Surrogate-model predictions for materials that may not exist (not simulated directly)

We ran ML-HSE06 on monoclinic AgO12Th2V3 (space group C2/c, No. 15) and found that its estimated band gap is 3.82 eV.
We ran ML-r²SCAN+rVV10 on amorphous Si68Ba32 oxynitride with 50% N (remark: a learned potential made the glass) and found that its formation energy is -2.13 eV/atom.
We ran ML-r2SCAN on a Ba3Os/amorphous HfO2 gate stack (remark: a learned potential made the glass; this method failed a lab check) and found that its effective work function is 3.24 eV.
We ran ML-r2SCAN on amorphous Y48Al32Zr20 oxide (remark: a learned potential made the glass) and found that its static dielectric constant is 16.7.
When NiGe(001) deposited on MgAl2Se4(0001), fit 2 is calculated with ML-r²SCAN+rVV10 (remark: this method failed a lab check), the work of separation is 0.33 J/m².
When monoclinic La3Mn18Sn19 (space group Cm, No. 8) is calculated with ML-r2SCAN, the formation energy is -0.18 eV/atom.
We ran ML-r²SCAN+rVV10 on hexagonal C4H10F4HfSe2 (space group P6_3/mmc, No. 194) and found that its hole mass is 2.37 m_e.
We ran ML-r2SCAN on monoclinic GeNi2Pt6 (space group C2/m, No. 12) and found that its formation energy is -0.16 eV/atom.
We ran ML-r²SCAN+rVV10 with HSE06 band edges on 1L-Sb2Te3 in contact with NiSi2(111) (remark: this method failed a lab check) and found that its electron barrier is -0.16 eV.
We ran ML-r²SCAN+rVV10 on H15C16Br2ClO6 (space group P1) and found that its formation energy is -0.27 eV/atom.
When an amorphous SiO2/HfO2 gate stack with 75% La–25% Ac oxide dipole layer is calculated with ML-r2SCAN (remark: a learned potential made the glass; this method failed a lab check; the HfO2 is largely crystalline), the threshold shift is -0.637 V.
We ran ML-r2SCAN on monoclinic Cl8Cu2Na3Tl (space group C2/m, No. 12) and found that its mean electron effective mass is 3.4 m_e.
We ran ML-HSE06 with spin–orbit coupling on the Ga0.3125Al0.6875As/Al0.3125Ga0.6875As0.5P0.5 heterojunction, (001) orientation, at the in-plane lattice constant of GaAs (remark: this method failed a lab check) and found that its hole barrier from the first layer into the second is -0.06 eV.
When rhombohedral BaMo2O8SrV2 (space group R3, No. 146) is calculated with ML-r²SCAN+U, the hole mass is 3.4 m_e.
When Zn4Ca2Al (space group Cm) is calculated with ML-r2SCAN, the plasma frequency is 4.14 eV.
We ran ML-HSE06 with spin–orbit coupling on the In0.1875Ga0.8125As0.1875P0.8125/Al0.375In0.625As heterojunction, (110) orientation, at the in-plane lattice constant of GaAs (remark: this method failed a lab check) and found that its electron barrier from the first layer into the second is -0.28 eV.
When the (10-11) surface of Sn3GeTe4 (space group R3m) is calculated with an ML model of the study of adsorption in HSE06+D4 (starting from r²SCAN's structures), the adsorption energy of H by HSE06+D4 is 0.77 eV.
We ran ML-r²SCAN+rVV10 on a learned potential's paths on Sb migration by the interstitial mechanism in Na3Sb3Te5W6Se13 (space group C2) (charge: 1, path: the easiest) and found that its migration barrier is 0.53 eV.
We ran ML-r2SCAN on orthorhombic Ga2Ge2Rh2ScY (space group Fmm2, No. 42) and found that its bulk modulus is 118 GPa.
We ran ML-HSE06 on a F atom occupying an O lattice site in triclinic O20PbTi9 (space group P-1, No. 2) (remark: further charges may be stable) and found that its transition level above valence band (+1/0) is 3.05 eV.
When the (102) surface of Li2RhIn8 (space group P4/mmm) is calculated with ML-r2SCAN, the surface energy is 0.60 J/m2.
We ran ML-r2SCAN on tetragonal Ga2MoNi9 (space group P4/mmm, No. 123) and found that its shear modulus is 100 GPa.
When a Tc3Cu/amorphous Al2O3 gate stack is calculated with ML-r2SCAN (remark: a learned potential made the glass), the unrelaxed work of separation is 1.66 J/m².
We ran ML-r2SCAN on a (10-13)-oriented surface of hexagonal ordered Zr0.5Ti0.5Ni3 (space group P6_3/mmc, No. 194) and found that its work function is 4.42 eV.
When ScSe in contact with BP(110) is calculated with ML-r2SCAN, the interface energy is 0.92 J/m².
We ran ML-r²SCAN+rVV10 with HSE06 band edges on the AlAs(110)/BaAl2Te4(100) heterojunction and found that its valence offset (film less substrate) is 0.46 eV.
When triclinic BErS3 (space group P-1, No. 2) is calculated with ML-PBE0, the static dielectric constant is 11.1.
We ran ML-r²SCAN+rVV10 on a (11-1)-oriented surface of triclinic Br5GaH2 (space group P1, No. 1) and found that its surface energy is 0.14 J/m2.
We ran ML-r2SCAN on a dilute Ge impurity in hexagonal lanthanum metal (space group P6_3/mmc, No. 194) and found that its heat of solution from its element is -1.39 eV.
We ran ML-r2SCAN on the (101) surface of NbPt (space group Pmmm) and found that its surface energy is 2.38 J/m2.
We ran ML-r2SCAN on a (011)-oriented surface of monoclinic CaO6Sr2W (space group P2_1/m, No. 11) (from the bulk band edges) and found that its ionization energy is 4.08 eV.
When hexagonal Ba3MnO9W2 (space group P6_3/mmc, No. 194) is calculated with ML-r2SCAN (remark: without LO-TO splitting), the highest zone-center phonon frequency is 822 cm-1.